Surrogate-model predictions

4H-SiC, nearest-neighbor pair of substitutional As on the Si sublattice and substitutional As on the C sublattice
functional: ML-estimated HSE06
binding energy of the neutral pair: 0.47 eV

monoclinic ZrO2, F atom at an interstitial site paired with a Ni_i interstitial
functional: ML-estimated HSE06
binding energy (attraction positive) for F_i(-1) + Ni_i(0) → F_i–Ni_i(-1): 0.4 eV

α-quartz GeO2, 1NN complex of an interstitial Li atom with substitutional Sn on the Ge site
functional: surrogate HSE06
charge-conserving binding energy for Sn_Ge(0) + Li_i(+1) → Sn_Ge–Li_i(+1): 0.07 eV

rutile SnO2 in P42/mnm, complex of silver at a tin site and nickel replacing a tin atom
functional: surrogate HSE06
energy lowering upon pairing, Ag_Sn(-2) + Ni_Sn(-2) → Ag_Sn–Ni_Sn(-4): -0.66 eV